Surrogate-model predictions for known or invented materials.

We ran ML-r2SCAN on RhGe in contact with InAlP2(001) and found that its γ_int is 0.86 J/m^2. We ran ML-r2SCAN+rVV10 with HSE06 band edges on BiOCl(001) [P4/nmm] grown on Y3Al5O12(110) [Ia-3d] and found that its valence band offset (film relative to the substrate) is -1.40 eV. We ran ML-r2SCAN on NiGe2O5 [P-1] and found that its bulk modulus B is 167 GPa. We ran ML-HSE06 with spin–orbit coupling on the InGaAs (In fraction 0.375)–In0.3125Al0.6875As0.5P0.5 heterointerface on a (001) In0.125Ga0.875As substrate (remark: this method failed a lab check) and found that its valence band offset (first layer relative to the second layer) is 0.66 eV. We ran ML-r2SCAN+rVV10 on amorphous Sb9Te84As7 (remark: a learned potential made the glass) and found that its Young modulus is 19.7 GPa. When CoRh2Pr2(010) surface [C2/c] is calculated with ML-r2SCAN, the electron work function is 3.01 eV. When TiZn2BiBO7 [P21/m] (at 300 K) is calculated with ML-r2SCAN, the isotopically pure κ_ph is 2.56 W/m-K. When Ir3NiSr4O14 [R-3m] is calculated with ML-r2SCAN, the ΔH_f is -1.77 eV per atom. We ran ML-r2SCAN+rVV10 on melt-quenched amorphous Si–C–N (41 at.% Si, 21 at.% C and 38 at.% N, 2.701 g/cm3) (remark: a learned potential made the glass) and found that its Young modulus is 230 GPa. We ran ML-r2SCAN+rVV10 on Pd2Si(0001) [P-62m] grown on TiC(100) [Fm-3m], lattice match 2 (remark: this method failed a lab check) and found that its interfacial work of separation is 2.53 J/m^2. When La2SeO2 [P-3m1] is calculated with an ML model of an optimally tuned hybrid with spin-orbit coupling, the estimated band gap E_g is 3.91 eV. We ran ML-r2SCAN+rVV10 on MgCl2(0001) [P-3m1] grown on AlSb(111)A [F-43m], lattice match 2 (remark: this method failed a lab check) and found that its interfacial work of separation is 0.18 J/m^2. We ran ML-r2SCAN on the (001) surface of MnBAsO [Pmc21] and found that its E_surf is 0.46 J/m^2. When the In0.5Ga0.5As0.9375Sb0.0625–AlAsSb (Sb fraction 0.1875) heterointerface on a (001) InP substrate is calculated with ML-HSE06 with spin–orbit coupling (remark: this method failed a lab check), the valence band offset (first layer relative to the second layer) is 0.30 eV. When Mn3Ti5Hf3N10(001) surface [P-42m] is calculated with ML-RPBE, the nitrogen adsorption energy calculated with the RPBE functional is 0.66 eV. We ran ML-r2SCAN with HSE06 band edges on Cr_Al in Al2MgO4 [Pnma] (at the chemical potential limit most favorable to the defect) (remark: further charges may be stable) and found that its E_form (E_F at midgap) is 0.40 eV. When an a-Zr0.9Mg0.1O1.9 gate dielectric on GaN is calculated with ML-r2SCAN with hybrid band edges (remark: a learned potential made the glass; this method failed a lab check), the conduction-edge offset (barrier for electrons) is 1.38 eV. When WTaO4(111) surface [Cmmm] (from the bulk band edges) is calculated with ML-r2SCAN+U, the VBM depth below vacuum is 4.65 eV. We ran ML-PBEsol on the (310) surface of InHgTl [I4/mmm] and found that its electron work function is 3.91 eV. When MgLaNTe(001) surface [P4/nmm] is calculated with ML-r2SCAN+rVV10, the E_surf is 0.53 J/m^2. When amorphous Ti75Nb14Ta11 oxide is calculated with ML-r2SCAN (remark: a learned potential made the glass), the static k value is 29.4. We ran ML-r2SCAN on ThH2Te [Pmmn] and found that its rigidity modulus is 41.7 GPa. We ran ML-r2SCAN on a dilute Co impurity in Mn [I-43m] and found that its solution energy E_sol (elemental solute reference) is -0.35 eV. We ran ML-r2SCAN on Ga8MgP2 [C2/m] and found that its rigidity modulus is 19.5 GPa.